# Estimates from a network trained on simulations for materials that may not exist

When Cu1 Ga2 O4 (space group P2₁/m, monoclinic) is calculated with ML-r2SCAN+U and HSE06, the εs is 12.
We ran ML-r2SCANh on Mg2 O8 Si3 (space group P4₃32, cubic) and found that its εs is 7.
We ran ML-r²SCAN on Ag2 Mg2 N1 O8 P1 (space group Fdd2, orthorhombic) and found that its εs is 9.
When Li4TiS4 (space group I-42m) is calculated with ML-r2SCAN and r2SCAN+rVV10, the εs is 7.
When Mn1 O6 S1 W1 (space group P2₁2₁2, orthorhombic) is calculated with ML-r2SCAN+U+rVV10 and HSE06, the εs is 11.
We ran ML-r²SCAN on Sr5Y4Ge2O14 (space group P21/c) and found that its εs is 21.
When Mg2GeTe4 (space group I-42m) is calculated with ML-r2SCAN and r2SCAN+rVV10, the εs is 9.
We ran ML-PBEsol+U on Ba3ZnIrO6 (space group C2/c) and found that its εs is 19.
We ran ML-r²SCAN on Ag1 O2 Sc1 (space group R-3m, rhombohedral) and found that its εs is 12.
When Cu2 Ga2 O5 (space group P-1, triclinic) is calculated with ML-r2SCAN+U and HSE06, the εs is 10.
We ran ML-r²SCAN on antifluorite Mg₂C and found that its εs is 18.
When Nd3FeO6 (space group Cmc21) is calculated with ML-r2SCAN, with HSE06's ε∞, the εs is 15.
We ran ML-r2SCANh on Al2 O6 Sr3 (space group I4/mmm, tetragonal) and found that its εs is 12.
We ran ML-r2SCAN and r2SCAN+rVV10 on Ga1 La2 Na1 S5 (space group Cmc2₁, orthorhombic) and found that its εs is 16.
We ran ML-r2SCAN and r2SCAN+rVV10 on Se2 Sr1 Te1 (space group Pm, monoclinic) and found that its εs is 28.
We ran ML-r2SCAN and HSE06 on K1 O8 W2 Y1 (space group C2/c, monoclinic) and found that its εs is 13.
When B2 N4 O13 Si1 Sn1 (space group P1, triclinic) is calculated with ML-HSE06, the εs is 5.0.
We ran ML-r²SCAN on InTl7O12 (space group P-1) and found that its εs is 21.
When Ba1 I4 O1 Si1 (space group Pbcm, orthorhombic) is calculated with ML-r²SCAN, the εs is 8.
When Al1 Na3 Te3 (space group Cmc2₁, orthorhombic) is calculated with ML-r2SCAN and r2SCAN+rVV10, the εs is 9.
When P4 S15 Sr9 (space group R3m, rhombohedral) is calculated with ML-r2SCAN and r2SCAN+rVV10, the εs is 10.
We ran ML-r²SCAN on Bi2 Ta3 Te5 (space group I-43m, cubic) and found that its εs is 26.
We ran ML-r2SCAN+U and HSE06 on F25 Fe4 Pb1 Sc3 (space group P2₁, monoclinic) and found that its εs is 8.
We ran ML-HSEsol on Bi8 In4 K9 Rb3 (space group P1, triclinic) and found that its εs is 13.
When H6 La1 O12 Pb3 Sb1 Zn1 (space group Iba2, orthorhombic) is calculated with ML-r²SCAN, the εs is 22.
When Al2 As4 Mg1 Sn1 (space group I-42m, tetragonal) is calculated with ML-HSEsol, the εs is 11.
When Ag5(AsO4)Se (space group P1) is calculated with ML-r²SCAN, the εs is 13.
When ordered RuSe₀.₅S₁.₅ (space group P3m1, trigonal) is calculated with ML-r2SCAN and r2SCAN+rVV10, the εs is 17.
We ran ML-r2SCAN+U and HSE06 on Ga2 Ge1 O9 Pu1 V1 (space group I-4m2, tetragonal) and found that its εs is 17.
We ran ML-r²SCAN on Al6 Ba4 O12 Te1 (space group I-43m, cubic) and found that its εs is 10.
We ran ML-r²SCAN on Al1 Ga1 Mg1 O4 (space group P4₁22, tetragonal) and found that its εs is 9.
We ran ML-r2SCAN+U and HSE06 on Bi1 Cr1 O6 U1 (space group P-31c, trigonal) and found that its εs is 33.